Estimated by a model fitted to DFT

VN(100)/HoMg(100) interface by ML-r2SCAN+rVV10 → ideal work of separation (W_sep) 2.6 J m-2
Li2Te(111)/rhombohedral Al2O3(0001) interface by ML-r2SCAN+rVV10 → ideal work of separation (W_sep) 1.8 J m-2
MgAu(111)/BaSiO3(001) interface by ML-r2SCAN+rVV10 (remark: this method failed a lab check: work of separation) → ideal work of separation (W_sep) 0.8 J m-2
Pm-3m YZn(100) on Pm-3m MgAu(110) by ML-r2SCAN+rVV10 → ideal work of separation (W_sep) 2.3 J m-2
TiIr3(110)/CeO2(111) interface by ML-r2SCAN+rVV10 (remark: this method failed a lab check: work of separation) → ideal work of separation (W_sep) 2.2 J m-2
CuAl2(101)/Li3N(11-20) interface by ML-r2SCAN+rVV10 (remark: this method failed a lab check: work of separation) → ideal work of separation (W_sep) 2.3 J m-2
MgSc2S4(100)/CaO2(001) interface by ML-r2SCAN+rVV10 → ideal work of separation (W_sep) 0.4 J m-2
Ti2AlN(0001)/NiSi3P4(100) interface by ML-r2SCAN+rVV10 (remark: this method failed a lab check: work of separation) → ideal work of separation (W_sep) 3.6 J m-2
ZrTe3(10-1)/LuPd(110) interface by ML-r2SCAN+rVV10 → ideal work of separation (W_sep) 1.9 J m-2
TaIr3(110)/VIr3(100) interface by ML-r2SCAN+rVV10 → ideal work of separation (W_sep) 6.1 J m-2
ZrSi(001)/TiB(101) interface by ML-r2SCAN+rVV10 → ideal work of separation (W_sep) 3.2 J m-2
V3Sb(100)/VH2(111) interface by ML-r2SCAN+rVV10 → ideal work of separation (W_sep) 2.9 J m-2
MgWO4(−111)/Ir(001) interface by ML-r2SCAN+rVV10 (remark: this method failed a lab check: a work of adhesion's change between two substrates) → separation work 1.3 J m-2
Sn(100)/TiB2(10-12) interface by ML-r2SCAN+rVV10 → ideal work of separation (W_sep) 2.5 J m-2
ZnSnSb2(101)/hexagonal MoTe2(0001) interface by ML-r2SCAN+rVV10 → ideal work of separation (W_sep) 0.2 J m-2
Ti3Se4(10-10)/Nb3Si(100) interface by ML-r2SCAN+rVV10 → ideal work of separation (W_sep) 2.4 J m-2
Zr2Ni(110)/Sc2Si2O7(110) interface by ML-r2SCAN+rVV10 (remark: this method failed a lab check: work of separation) → ideal work of separation (W_sep) 1.8 J m-2
Pm-3m SrHg(110) on P63/mmc Ru(10-11) by ML-r2SCAN+rVV10 → ideal work of separation (W_sep) 2.6 J m-2
Ag3AsSe3(11-20)/GaO2H(100) interface by ML-r2SCAN+rVV10 → ideal work of separation (W_sep) 0.3 J m-2
TiB2(10-11)/PdTe(10-10) interface by ML-r2SCAN+rVV10 → ideal work of separation (W_sep) 1.7 J m-2
Ti3Al(10-10)/MgAg(110) interface by ML-r2SCAN+rVV10 → ideal work of separation (W_sep) 2.7 J m-2
TaSb2(10-1)/ThTe(111) interface by ML-r2SCAN+rVV10 → ideal work of separation (W_sep) 2.3 J m-2
P6/mmm ScB2(0001) on Pm-3m CuAu3(111) by ML-r2SCAN+rVV10 → ideal work of separation (W_sep) 3.6 J m-2
RbF(100)/LaSF(001) interface by ML-r2SCAN+rVV10 → ideal work of separation (W_sep) 0.3 J m-2